Estimates from a network trained on simulations for real and hypothetical materials (not simulated directly).

Formula, Symmetry, Method, Single-crystal elastic constant C33 [GPa]
Sc3RhGaIn2Ti2, "Amm2, no. 38", ML-r2SCAN meta-GGA, 159
LiCa2LaScAgTe6, "P-1, no. 2", ML-r2SCAN+rVV10, 68
Co3B2, "P4/mbm, no. 127", ML-r2SCAN meta-GGA, 412
GaGeBi, "P-3m1, no. 164", ML-r2SCAN+rVV10, 73
Ca2Au7Zn, P-4m2, ML-r2SCAN meta-GGA, 119
F5Ni6In, "Immm, no. 71", ML-r2SCAN meta-GGA, 107
Y6Mg7, "R-3m, no. 166", ML-r2SCAN meta-GGA, 83
CaCuAs, "Pnma, no. 62", ML-r2SCAN meta-GGA, 126